Machine-learning estimates, not calculations

When Pt(001) on a NbSi2(11−21) substrate is calculated with ML-predicted r2SCAN+rVV10 (remark: this method has passed no lab check, and failed one on pairs that react), the ideal work of separation is 4.8 J/m2. When the cubic TaN(100)/orthorhombic Pd3B(001) interface is calculated with ML-predicted r2SCAN+rVV10, the ideal work of separation is 2.8 J/m2. We ran ML-predicted r2SCAN+rVV10 on Im-3m Mo(100) on P21/m TaSe3(001) and found that its ideal work of separation is 2.6 J/m2. When the orthorhombic FeAl6(111)/tetragonal Mo5Ge3(110) interface is calculated with ML-predicted r2SCAN+rVV10, the ideal work of separation is 3.3 J/m2.